SeLaCd4 in P6/mmm
functional: ML-r2SCAN
phonon-limited resistivity at 300 K: 42.0 μΩ cm

ZnMgSi2N4 in I-4, Tm on Zn's site
functional: ML-HSE06
remark: further charges may be stable; 4f levels left out
transition level above valence band (+1/0): 4.56 eV

2L-ONi2S3
functional: ML-r2SCAN+rVV10
remark: this method failed a lab check
work of separation: 0.439 J/m²

MgCo5Ga4 in P4/mmm
functional: ML-r2SCAN
remark: without LO-TO splitting
highest zone-center phonon: 323 cm⁻¹

ML WSi2N4 supported on ruthenium dioxide (110)
functional: ML-r2SCAN+rVV10 with HSE06 band edges
remark: this method failed a lab check
electron barrier: 2.06 eV

amorphous Si0.9Tb0.1O1.95 on InGaAs2
functional: ML-r2SCAN with hybrid band edges
remark: a learned potential made the glass; this method failed a lab check; 4f levels left out
electron barrier: 4.44 eV

Rh2HgAl in P4/mmm
functional: ML-r2SCAN
plasma frequency: 5.44 eV

Ba2OTe(001) contacted by protactinium(110)
functional: ML-r2SCAN+rVV10 with HSE06 band edges
remark: this method failed a lab check
electron barrier: 0.00 eV

platinum(001) in contact with yttrium orthoaluminate (100)
functional: ML-r2SCAN+rVV10 with HSE06 band edges
electron barrier: 4.04 eV

K5Y5Mg5Te9Se6 in P2_1/m, temperature: 300
functional: ML-r2SCAN+rVV10
mean lattice thermal conductivity with one isotope of each element at 300 K by the Boltzmann equation in r2SCAN: 1.25 W/(m K)

YHf4N6(10-1) surface in C2/m
functional: an ML model of the study of adsorption in HSE06 (starting from r2SCAN's structures)
adsorption energy of H by HSE06: -0.18 eV

Cr2IrBr6 in P42/mnm
functional: ML-HSE06
electronic permittivity: 4.87

Co3Au5 in Cmmm
functional: ML-r2SCAN
plasma frequency: 5.09 eV

amorphous Zr50Ta46Al4
functional: ML-r2SCAN
remark: a learned potential made the glass
density: 10.44 g/cm³

GeBi in P2_13
functional: ML-r2SCAN
shear modulus: 17.9 GPa

Li9LaZn13Cu7(10-1) surface in P2_1/m
functional: ML-r2SCAN
adsorption energy of H by r2SCAN: -0.44 eV